Machine-learning estimates for materials that may not exist.

tetragonal Be₂SnSiAs₄(121) slab (space group I4̄)
functional: ML-r2SCAN
surface energy per unit area: 0.95 J/m²

I-42d CuGaS2(110) on Fm-3m Pd(111)
functional: ML-r2SCAN+rVV10
remark: this method failed a lab check
work of separation: 2.00 J/m²

amorphous Ga49Sc32Al19 oxynitride with 50% N
functional: ML-r2SCAN+rVV10
remark: a learned potential made the glass
Young's modulus: 142 GPa

PdPtZnFe (space group F-43m)
functional: ML-r2SCAN
plasma frequency ω_p: 6.19 eV

monoclinic NaTaS₅(011) slab (space group P2₁/c)
functional: ML-r2SCAN
E_ad of H using r²SCAN: 0.52 eV

C16H17NO2S (space group P21)
functional: ML-HSE06
estimated electronic band gap: 4.45 eV

triclinic Sc₃AlBrO₄F₃ (space group P1̄)
functional: ML-r2SCAN
m_h*: 2.38 m₀

LiS2 (space group I-42d), at 300 K
functional: ML-r2SCAN
isotopically pure lattice thermal conductivity: 1.81 W/(m K)